Estimated by a model fitted to DFT

SiO2(101) [I-42d] grown on rhombohedral B(10-11) by ML-r2SCAN+rVV10 → W_sep 3.2 J/m^2
hexagonal NiSb(0001) grown on cubic RbI(100) by ML-r2SCAN+rVV10 (remark: this method failed a lab check: work of separation) → W_sep 0.6 J/m^2
D0a Cu3Al(021) grown on B1 MgO(100) by ML-r2SCAN+rVV10 (remark: this method failed a lab check: work of separation) → W_sep 0.8 J/m^2
cubic Co2MnSi(111) grown on ζ-Fe2N-type W2C(101) by ML-r2SCAN+rVV10 → W_sep 5 J/m^2
NaCl-type ThP(100) grown on tetragonal LaOCl(001) by ML-r2SCAN+rVV10 (remark: this method failed a lab check: work of separation) → W_sep 1 J/m^2
Fm-3m NdSe(100) on Pnma YF3(010) by ML-r2SCAN+rVV10 (remark: this method failed a lab check: work of separation) → W_sep 0.7 J/m^2
P4/mmm NbIr(101) on P-3m1 Ta2C(01-11) by ML-r2SCAN+rVV10 → W_sep 4.4 J/m^2
tetragonal TaO2(100) grown on rhombohedral MgTiO3(01-12) by ML-r2SCAN+rVV10 (remark: this method failed a lab check: work of separation) → W_sep 2.4 J/m^2
hexagonal WN(10-10) grown on rhombohedral Ba2NF(10-14) by ML-r2SCAN+rVV10 (remark: this method failed a lab check: work of separation) → W_sep 1.1 J/m^2
CsCl-type VTc(111) grown on rhombohedral Bi2Se3(0001) by ML-r2SCAN+rVV10 (remark: this method failed a lab check: work of separation) → W_sep 2.2 J/m^2
tetragonal Sn(100) grown on cubic NbO(110) by ML-r2SCAN+rVV10 → W_sep 1.6 J/m^2
Fm-3m Au(111) on I-42d ZnGeP2(110) by ML-r2SCAN+rVV10 (remark: this method failed a lab check: work of separation) → W_sep 1.6 J/m^2
Fm-3m PtIn2(111) on Fm-3m Pd(100) by ML-r2SCAN+rVV10 → W_sep 2.8 J/m^2
Pm-3m NbRh3(100) on P63/mmc PdTe(10-10) by ML-r2SCAN+rVV10 → W_sep 2.9 J/m^2
Cmcm TaB(010) on P63/mmc Ti2InN(0001) by ML-r2SCAN+rVV10 → W_sep 5.7 J/m^2
Pt3Sn(111)–tetragonal zirconia-type ZrO2(001) interface by ML-r2SCAN+rVV10 (remark: this method failed a lab check: a work of adhesion's change between two substrates) → W_sep 0.9 J/m^2